Rough figures, taken from calculations and perturbed at random

formula, symmetry, case, method, remark, result
monoclinic gallium(III) oxide, -, Li dopant on a Ga site complexed with a S dopant on an O site, approximate HSE, Li_Ga–S_O(+4) has rearranged away from the named sites, transition level above valence band (+4/+2) 2.18 eV
α-aluminum oxide, No. 167, Ge dopant on an Al site complexed with a Ti dopant on an Al site, approximate HSE, -, binding energy (positive if they attract) (between neutral defects) 0.18 eV
4H-silicon carbide, -, F dopant on a C site complexed with O in an interstitial position, approximate HSE, -, binding energy (positive if they attract) (F_C(+1) + O_i(0) → F_C–O_i(+1)) 5.51 eV
zinc-blende cadmium telluride, No. 216, Na dopant on a Cd site complexed with a Na dopant on a Cd site, approximate HSE, -, binding energy (positive if they attract) (Na_Cd(-1) + Na_Cd(-1) → Na_Cd–Na_Cd(-2)) -0.5 eV